Predictions of a model fitted to DFT for known or invented materials (not calculations).

Fe₈W₂CrSb₅ (I422) / ML-DFT-r2SCAN / formation energy: 0.2 eV per atom
FeInSeO₆ (P4̄2₁m) / ML-DFT-r2SCAN / bulk modulus: 198 GPa
Ba₃NbSn₂Pt₁₀ (P6mm) / ML-DFT-r2SCAN / predicted band gap: 0.0 eV
platinum/c-BN(110) interface / ML-r2SCAN with HSE06 band edges (remark: this method failed a lab check) / electron barrier: 3.2 eV
chromium (Im3̄m), dilute limit of Ag doping / ML-DFT-r2SCAN / heat of solution from its element: 1.9 eV
PbTiO3/La0.5Bi0.5InO3 on KNbO3(001) / an ML model of a dielectric-dependent hybrid + spin-orbit coupling (remark: this method failed a lab check) / electron barrier from the first layer into the second: 1.4 eV
Rb₂TcI₄Br₂ (Cc) / ML-r2SCAN+rVV10 / mean electron effective mass: 3 electron masses
ordered MgTe₀.₂Se₀.₈ (I4̄) / ML-DD-RSH-CAM with spin-orbit coupling / predicted band gap: 4.1 eV
CuNb₁₀N₁₂(0001) (P3̄1m) / ML-r2SCAN+rVV10 / work function: 4.6 eV
amorphous Al39Zr37S24 oxide / ML-r2SCAN with HSE06's shift (remark: a learned potential made the glass; this method failed a lab check) / predicted Tauc gap: 5.5 eV
CuBSe₂(110)/Cu₂HgSiTe₄(001) / ML-r2SCAN+rVV10 with HSE06 band edges / valence offset (film less substrate): -1.0 eV
diyttrium carbide/4H-SiC(0001) interface / ML-DFT-r2SCAN / interface energy: 1.0 J/m²
chromium diselenide (P2/c) / ML-r2SCAN+rVV10 / mean linear thermal expansion at 300 K: 12 ppm/K
NaYRuAl₆ (F4̄3m) / ML-DFT-HSE06 / predicted band gap: 0.0 eV
Sc₃Ag₃Te₄S₂O₁₈ (Imm2) / ML-r2SCAN+D4 / formation energy: -1.8 eV per atom
RuB2 on InP(001) / ML-DFT-r2SCAN / interface energy: 1.3 J/m²